## KNa$_3$Hf$_2$O$_6$ [P6$_3$/mcm, #193], (21$\bar{3}$0) surface plane
ML-r²SCAN results
surface energy per unit area: 0.91 J/m^2

## ScCu$_2$ [Imma, #74], (001) surface plane
ML-r²SCAN results
surface energy per unit area: 1.63 J/m^2

## NaMo$_6$Sb$_2$ [I4/mmm, #139], (001) surface plane
ML-r²SCAN results
surface energy per unit area: 0.31 J/m^2

## Ta$_2$BeB$_6$ [P6/mmm, #191], (10$\bar{1}$1) surface plane
ML-r²SCAN results
surface energy per unit area: 2.10 J/m^2

## Zr$_3$MnTi$_3$ [Pmma, #51], (101) surface plane
ML-r²SCAN+D4 results
surface energy per unit area: 1.90 J/m^2

## Hf$_9$C$_2$N$_4$ [P$\bar{3}$c1, #165], (0001) surface plane
ML-GGA-PBEsol results
surface energy per unit area: 2.51 J/m^2

## Sc16Sn7LuSe32 [P-43m], (100) surface
ML-r²SCAN results
surface energy per unit area: 0.37 J/m^2

## GaTa3O9 [Pnma], (001) surface
ML-r²SCAN results
surface energy per unit area: 0.89 J/m^2